Values estimated by a neural network for known or invented materials (not simulated directly).

[ML-DFT-r2SCAN] Zn11SrSi in C2/m: interband ε2 (1.5 eV) = 53
[ML-DFT-r2SCAN] Pt6CoIn in P4/mmm: reflectance (dip in reflectance) = 61 %